Rough figures, taken from calculations and perturbed at random

approximate HSE run on hexagonal BN, C_N–C_N complex finished: E_bind (E_F at midgap, positive = bound) = -0.21 eV
approximate HSE run on zinc-blende ZnSe, Li_Zn–In_Zn complex finished: E_bind (neutral defects, positive = bound) = 2.78 eV
approximate HSE run on w-AlN, N_i–B_Al complex finished: E_bind (B_Al[0] + N_i[+1] -> (B_Al–N_i)[+1], positive = bound) = 0.82 eV
approximate HSE run on HfZrO4 (space group Pc), C on O's site next to Mg on Hf's site, an ordered alloy (remark: the host may rearrange around C_O(+4)) finished: E_bind (C_O[+4] + Mg_Hf[-2] -> (C_O–Mg_Hf)[+2], positive = bound) = 3.08 eV
approximate HSE run on wurtzite GaN (space group P63mc), In on Ga's site next to P on N's site finished: E_bind (In_Ga[0] + P_N[0] -> (In_Ga–P_N)[0], positive = bound) = -0.03 eV
approximate HSE run on 3C-SiC (space group F-43m), V_Si–P_Si complex (remark: P_Si–v_Si can rearrange into a lower defect; v_Si can rearrange into a lower defect) finished: E_bind (P_Si[+1] + V_Si[-1] + e⁻ -> (P_Si–V_Si)[-1], positive = bound) = 0.85 eV
approximate HSE run on zinc-blende GaAs, C_As–B_Ga complex finished: E_bind (B_Ga[0] + C_As[-1] -> (B_Ga–C_As)[-1], positive = bound) = -0.49 eV
approximate HSE run on theta-Al2O3, Ga_Al–F_O complex finished: E_bind (F_O[+1] + Ga_Al[0] -> (F_O–Ga_Al)[+1], positive = bound) = 0.04 eV
approximate HSE run on zircon (ZrSiO4), La_Zr–Al_Si complex (remark: the host may rearrange around Al_Si–La_Zr(+1)) finished: E_bind (Al_Si[+1] + La_Zr[0] -> (Al_Si–La_Zr)[+1], positive = bound) = 0.75 eV
approximate HSE run on quartz-type GeO2, Hf_Ge–F_O complex (remark: F_O–Hf_Ge(-1) has rearranged away from the named sites) finished: E_bind (F_O[-1] + Hf_Ge[0] -> (F_O–Hf_Ge)[-1], positive = bound) = 0.33 eV
approximate HSE run on alpha-quartz SiO2 (space group P3221), C on O's site next to a vacancy of O (remark: C_O–v_O(-2) has rearranged away from the named sites) finished: E_bind (C_O[-2] + V_O[0] -> (C_O–V_O)[-2], positive = bound) = 1.1 eV
approximate HSE run on 2H-MoS2, H_i–W_Mo complex finished: E_bind (W_Mo[0] + H_i[-1] -> (W_Mo–H_i)[-1], positive = bound) = 0.22 eV
approximate HSE run on hexagonal La2O3, O_i–Al_La complex finished: E_bind (E_F at midgap, positive = bound) = 0.62 eV
approximate HSE run on 2H-WSe2 (space group P6_3/mmc), V_Se–P_Se complex finished: E_bind (P_Se[0] + V_Se[0] -> (P_Se–V_Se)[0], positive = bound) = 0.19 eV
approximate HSE run on zinc-blende GaSb, H_i–V_Ga complex finished: E_bind (V_Ga[-2] + H_i[+1] -> (V_Ga–H_i)[-1], positive = bound) = 1.73 eV
approximate HSE run on HfSiO4 (space group I41/amd), vacancy of Hf next to a vacancy of O (remark: v_Hf(-4) may not be converged) finished: E_bind (V_Hf[-4] + V_O[+2] -> (V_Hf–V_O)[-2], positive = bound) = 3.95 eV
approximate HSE run on sinoite (Si2N2O), C_N–B_Si complex (remark: B_Si–C_N can rearrange into a lower defect) finished: E_bind (neutral defects, positive = bound) = 0.14 eV
approximate HSE run on MgO (space group Fm-3m), Ga_Mg–Al_Mg complex finished: E_bind (E_F at midgap, positive = bound) = -0.49 eV
approximate HSE run on HfO2 (space group Pca2_1), V_Hf–F_O complex (remark: F_O–v_Hf(+1) can rearrange into a lower defect; the host may rearrange around F_O–v_Hf(+1); F_O–v_Hf can rearrange into a lower defect; v_Hf(0) can rearrange into a lower defect; the host may rearrange around v_Hf(0); v_Hf can rearrange into a lower defect) finished: E_bind (Fermi level at the host's own trapped hole's level, positive = bound) = 0.96 eV
approximate HSE run on zinc-blende GaP (space group F-43m), V_Ga–Te_P complex (remark: v_Ga can rearrange into a lower defect) finished: E_bind (E_F at the CBM, positive = bound) = 2.05 eV
approximate HSE run on monoclinic ZrO2 (space group P2_1/c), H_i–La_Zr complex finished: E_bind (neutral defects, positive = bound) = 4.74 eV
approximate HSE run on diamond cubic Si (space group Fd-3m), Co_i–B_Si complex finished: E_bind (neutral defects, positive = bound) = 1.27 eV
approximate HSE run on cubic Y2O3, N_O–Ca_Y complex finished: E_bind (Ca_Y[-1] + N_O[+4] -> (Ca_Y–N_O)[+3], positive = bound) = 1.71 eV
approximate HSE run on wurtzite ZnO, Cu_Zn–Cl_O complex finished: E_bind (neutral defects, positive = bound) = 0.14 eV